* ZnCaO$_2$ (P4/n, No. 85): ML-r2SCAN estimated band gap 2.68 eV
* takedaite (Ca$_3$B$_2$O$_6$), (0001)-oriented surface, from the bulk band edges: ML-HSE06 ionization potential 6.40 eV